ML-r2SCAN+rVV10 gives (NH4)2Mo7O14·2NH3 (Pm) an estimated band gap of 0.3 eV.
ML-r²SCAN gives Li2Y2Ge3 (Cmcm) an estimated band gap of 0.0 eV.
ML-r²SCAN gives DyFe2Ni3Ge4 (Pmn21) (remark: 4f levels left out) an estimated band gap of 0.0 eV.
ML-r²SCAN gives Sr2Ag6In (Cmcm) an estimated band gap of 0.0 eV.